crystal; method; remark; result
BeO(10-10) [P6₃mc] with a GaAs(111)B [F-43m] overlayer; ML-r²SCAN+rVV10 with HSE06 band edges; -; valence band offset (GaAs relative to BeO) 4.31 eV
KrF₂(112) [I4/mmm] with a Cu₂S(100) [P4₃2₁2] overlayer, coincidence cell 2; ML-r²SCAN+rVV10 with HSE06 band edges; -; valence band offset (Cu₂S relative to KrF₂) 2.60 eV
Ca₄As₂O(001) [I4/mmm] with a BaTiO₃(110) [P4mm] overlayer; ML-r²SCAN+rVV10 with HSE06 band edges; -; valence band offset (BaTiO₃ relative to Ca₄As₂O) -3.25 eV
Ba₃Nb₂O₈(01-12) [R-3m] with a ZnSnSb₂(110) [I-42d] overlayer; ML-r²SCAN+rVV10 with HSE06 band edges; -; valence band offset (ZnSnSb₂ relative to Ba₃Nb₂O₈) 3.76 eV
CdTe(110) [F-43m] with a SrF₂(111) [Fm-3m] overlayer; ML-r²SCAN+rVV10 with HSE06 band edges; -; valence band offset (SrF₂ relative to CdTe) -4.52 eV
Fm-3m CsF(100) on I4/mmm Ca4P2O(001); ML-r²SCAN+rVV10 with HSE06 band edges; -; valence band offset (CsF relative to Ca₄P₂O) -5.43 eV
Cs₂HgO₂(101) [I4/mmm] with a Cu₂CdGeS₄(110) [Pmn2₁] overlayer, coincidence cell 2; ML-r²SCAN+rVV10 with HSE06 band edges; -; valence band offset (Cu₂CdGeS₄ relative to Cs₂HgO₂) 0.39 eV
Fm-3m SrS(100) on F-43m CdSe(100); ML-r²SCAN+rVV10 with HSE06 band edges; -; valence band offset (SrS relative to CdSe) -0.69 eV
F-43m SiC(100) on Fm-3m Cs2SnCl6(111); ML-r²SCAN+rVV10 with HSE06 band edges; -; valence band offset (SiC relative to Cs₂SnCl₆) 2.46 eV
Bi₂GeO₅(100) [Cmc2₁] with a Mg₃P₂(100) [Ia-3] overlayer; ML-r²SCAN+rVV10 with HSE06 band edges; -; valence band offset (Mg₃P₂ relative to Bi₂GeO₅) 2.08 eV
Gd₂Sn₂O₇(110) [Fd-3m] with a HfS₃(001) [P2₁/m] overlayer; ML-r²SCAN+rVV10 with HSE06 band edges; 4f levels left out; valence band offset (HfS₃ relative to Gd₂Sn₂O₇) 0.14 eV
CaHBr(001) [P4/nmm] with a Ga₂O₃(01-12) [R-3c] overlayer; ML-r²SCAN+rVV10 with HSE06 band edges; -; valence band offset (Ga₂O₃ relative to CaHBr) -0.39 eV
Ca₄P₂O(001) [I4/mmm] with a Ba₂OTe(001) [P4/nmm] overlayer; ML-r²SCAN+rVV10 with HSE06 band edges; -; valence band offset (Ba₂OTe relative to Ca₄P₂O) -0.63 eV
Pn-3m Ag2O(100) on Fd-3m ZnGa2O4(100); ML-r²SCAN+rVV10 with HSE06 band edges; -; valence band offset (Ag₂O relative to ZnGa₂O₄) 2.05 eV
Pmc21 AlInN2(110) [wurtzite (10-10)] on P21/m Zn3Mo2O9(001); ML-r²SCAN+rVV10 with HSE06 band edges; -; valence band offset (AlInN₂ relative to Zn₃Mo₂O₉) 1.20 eV
MgGeAs₂(001) [I-42d] with a NaMgF₃(001) [Pnma] overlayer; ML-r²SCAN+rVV10 with HSE06 band edges; -; valence band offset (NaMgF₃ relative to MgGeAs₂) -6.09 eV
CaF₂(110) [Fm-3m] with a SmSI(0001) [R-3m] overlayer; ML-r²SCAN+rVV10 with HSE06 band edges; 4f levels left out; valence band offset (SmSI relative to CaF₂) 2.23 eV
GeSe(001) [Pnma] with a NiFe₂O₄(011) [Imma] [spinel (111)] overlayer, coincidence cell 2; ML-r²SCAN+rVV10 with HSE06 band edges; -; valence band offset (NiFe₂O₄ relative to GeSe) -1.43 eV
Ca₄P₂O(001) [I4/mmm] with a BN(110) [F-43m] overlayer; ML-r²SCAN+rVV10 with HSE06 band edges; -; valence band offset (BN relative to Ca₄P₂O) -2.75 eV
CuAlS₂(110) [I-42d] with a Rb₂HgO₂(101) [I4/mmm] overlayer, coincidence cell 2; ML-r²SCAN+rVV10 with HSE06 band edges; -; valence band offset (Rb₂HgO₂ relative to CuAlS₂) 1.34 eV
SiB₃(110) [Imma] with a BaO(100) [Fm-3m] overlayer; ML-r²SCAN+rVV10 with HSE06 band edges; -; valence band offset (BaO relative to SiB₃) -1.66 eV
WO₃(001) [P4/nmm] with a Ge(100) [Fd-3m] overlayer; ML-r²SCAN+rVV10 with HSE06 band edges; -; valence band offset (Ge relative to WO₃) 2.26 eV
R-3m B6O(01-12) on P6322 CaTa4O11(10-12); ML-r²SCAN+rVV10 with HSE06 band edges; -; valence band offset (B₆O relative to CaTa₄O₁₁) 2.40 eV
Y₂GeO₅(20-1) [C2/c] with a Ca₄Sb₂O(001) [I4/mmm] overlayer; ML-r²SCAN+rVV10 with HSE06 band edges; -; valence band offset (Ca₄Sb₂O relative to Y₂GeO₅) 4.26 eV
F-43m CdSe(110) on Fm-3m MnS(100); ML-r²SCAN+rVV10 with HSE06 band edges; -; valence band offset (CdSe relative to MnS) -0.38 eV
P-3c1 Mg4Nb2O9(0001) on P2/c InTaO4(010); ML-r²SCAN+rVV10 with HSE06 band edges; -; valence band offset (Mg₄Nb₂O₉ relative to InTaO₄) 0.21 eV
Cu₂ZnSnS₄(001) [I-4] with an AlInP₂(112) [P-4m2] [zincblende (110)] overlayer; ML-r²SCAN+rVV10 with HSE06 band edges; -; valence band offset (AlInP₂ relative to Cu₂ZnSnS₄) -0.27 eV
SrTiO₃(100) [Pm-3m] with a RuP₂(001) [Pnnm] overlayer, coincidence cell 4; ML-r²SCAN+rVV10 with HSE06 band edges; -; valence band offset (RuP₂ relative to SrTiO₃) 2.31 eV
ZrS₂(0001) [P-3m1] with a RuTe₂(110) [Pa-3] overlayer; ML-r²SCAN+rVV10 with HSE06 band edges; -; valence band offset (RuTe₂ relative to ZrS₂) 0.57 eV
P-3m1 BaMg2P2(0001) on P21/c TaON(11-1); ML-r²SCAN+rVV10 with HSE06 band edges; -; valence band offset (BaMg₂P₂ relative to TaON) 2.05 eV
CaF₂(110) [Fm-3m] with a CdSe(110) [F-43m] overlayer, coincidence cell 2; ML-r²SCAN+rVV10 with HSE06 band edges; -; valence band offset (CdSe relative to CaF₂) 4.09 eV
Pnma BaCl2(100) on I4/mmm Pr2O2Te(101); ML-r²SCAN+rVV10 with HSE06 band edges; 4f levels left out; valence band offset (BaCl₂ relative to Pr₂O₂Te) -3.88 eV